A fitted model's guesses for possibly hypothetical materials (not calculations).

Within ML-r2SCAN+rVV10 with HSE06 band edges, Os (10-11) (P6₃/mmc) on top of CaPtO₃ (110) (Cmcm) (remark: this method failed a lab check) is found to have an electron Schottky barrier of 2.14 eV.